Approximate values: calculated results with some random noise added.

Within the approximate r²SCAN approximation, the segregation energy (from the interior of Si) for Mg in place of Ge or Si at the interface of Si0.75Ge0.25 on Si(110) (1.19×10¹⁴ per cm²) (remark: another sort of site lies lower; the alloy is an ordered stand-in) takes the value about -0.23 eV.
For an interfacial Sb_Ge or Sb_Si defect in the Si₀.₅Ge₀.₅/Si(001) heterostructure (impurity sheet density 1.69×10¹⁴ cm⁻²) (remark: the alloy is an ordered stand-in), the partition energy (inside Si0.5Ge0.5 less inside Si) at the approximate HSE06 level of theory is 0.05 eV.
For the vacancy-Sn pair (V_Zn–Sn_Ga) in InGaZnO₄ (IGZO) (P2/m, No. 10, ordered mixed crystal) (remark: the host may rearrange around v_Zn(0)), the approximate HSE06 binding energy (positive if they attract) (between neutral defects) is 2.24 eV.
Note that the approximate r²SCAN segregation energy at the deepest site for a solid solution of tin in silver at a temperature of 500 K is 0.0 eV.
For a system consisting of the H-Ge pair (Hᵢ–Ge_Ga) in monoclinic gallium oxide, the approximate HSE06 binding energy (positive if they attract) (between neutral defects) is about 0.65 eV.
The approximate r²SCAN with HSE06 band edges number for the electron barrier of ZrW2 on AlAs(001) (remark: this method failed its lab check) is about 0.93 eV.
The predicted binding energy (positive if they attract) (between neutral defects) for the Si-Si pair (Si_In–Si_Ga) in CuAu-type In₀.₅Ga₀.₅As (ordered mixed crystal) (remark: Si_Ga–Si_In(+2) can rearrange into a lower defect), using approximate HSE06, is -0.4 eV.
Modelling interstitial Ge (Geᵢ) diffusion in ZnTe (zinc telluride) (neutral charge state) (remark: The lowest form's or the saddle's largest moves, in the smaller cell and then in HSE06, add up to over 0.8 Å, so HSE06's value is less sure) with approximate r²SCAN, one finds that the migration barrier (in all three dimensions) is 0.46 eV.
At the approximate HSE06 with spin–orbit coupling level, the shift of the electron barrier for Sb in a void on the film side of the a-Ti₀.₅₀Ge₀.₅₀/Ge interface (sample 1, site 1, coordinated by 3 Ti and 5 Ge) is -0.07 eV.
Next is cubic GeTe(111) with a hexagonal Co(0001) overlayer (remark: this method failed a lab check: a barrier's change between two metals on one substrate), where approximate r²SCAN+rVV10 with HSE06 band edges puts the hole barrier at 0.3 eV.
This section concerns the P-Hf pair (P_Si–Hf_Si) in β-silicon nitride (P6₃/m, No. 176), whose metastable transition level above valence band (+1/0) in approximate HSE06 is 3.47 eV.
Estimated transition level above valence band (+2/+1) for Cl on C's site next to Si on C's site in 4H-SiC (P63mc) (approximate HSE06): 2.1 eV.
Checked the approximate HSE06 segregation energy (from the interior of GaN) for C_N at the In₀.₂₅Ga₀.₇₅N/GaN(0001) interface (impurity sheet density 2.85×10¹⁴ cm⁻²) and got -0.19 eV.
In the approximate HSE06 description of the Zn-Sn pair (Zn_Si–Sn_Si) in Si (silicon), the binding energy (positive if they attract) (between neutral defects) is 0.11 eV.
The short answer is that the approximate HSE06 binding energy (positive if they attract) (between neutral defects) for the F-F pair (Fᵢ–F_O) in InGaZnO₄ (IGZO) (P2/m, No. 10, ordered mixed crystal) (remark: F_i can rearrange into a lower defect) is 2.93 eV.
The entry for the Sn-P pair (Sn_Ga–P_N) in GaN (gallium nitride) records the approximate r²SCAN lowest energy found relative to the nearest pair (charge +1, 3.74 Å apart) as -0.04 eV.
